Within ML-r²SCAN, a crystalline ZrAlN₂/amorphous HfO₂ gate stack, with 2 interfacial O atoms per nm² (remark: a learned potential made the glass) is found to have an unrelaxed work of adhesion of 3.9 J m-2.
Within ML-r²SCAN, a Pd₃Ni/amorphous ZrO₂ gate stack, with 4.5 interfacial O atoms per nm² (remark: a learned potential made the glass) is found to have an unrelaxed work of adhesion of 2.3 J m-2.